Calculated results with some random noise added

cubic Y2O3 [Ia-3], F on O's site next to interstitial H
functional: approximate HSE06
neutral binding energy: 3.32 eV

wurtzite AlN, N interstitial beside a Ge atom occupying an Al site
functional: approximate HSE06
binding energy of the complex formed via Ge_Al(+1) + N_i(0) → Ge_Al–N_i(+1): 0.54 eV

anatase TiO2, N_O-H_i complex
functional: approximate HSE06
remark: N_O–H_i(+6) may not be converged
charge-conserving binding energy for N_O(+5) + H_i(+1) → N_O–H_i(+6): -0.3 eV

monoclinic ZrO2, Al on Zr's site next to Mg on Zr's site
functional: approximate HSE06
remark: the host may rearrange around Al_Zr–Mg_Zr(+2); the host may rearrange around Al_Zr(+1); the host may rearrange around Mg_Zr(+1)
energy lowering upon pairing, Al_Zr(+1) + Mg_Zr(+1) → Al_Zr–Mg_Zr(+2): 1.09 eV

silicon, interstitial O beside a Pt atom occupying a Si site
functional: approximate HSE06
complex binding energy with E_F at the valence band's top: 0.11 eV

Ge-I, F interstitial paired with interstitial O
functional: approximate HSE06
binding energy of the neutral pair: 0.45 eV

cuprite (Cu2O), substitutional Cl on the O site as a nearest neighbour of the Cl_O substitutional defect
functional: approximate HSE06
remark: the host may rearrange around Cl_O(-1)
complex binding energy, Cl_O(-1) + Cl_O(0) → Cl_O–Cl_O(-1): 1.26 eV

α-quartz SiO2 [P3221], Na at an interstitial site next to Hf on the Si sublattice
functional: approximate HSE06
remark: the host may rearrange around Hf_Si–Na_i(-1); the host may rearrange around Na_i(-1)
binding energy (positive if they attract) (Hf_Si(0) + Na_i(-1) → Hf_Si–Na_i(-1)): 0.71 eV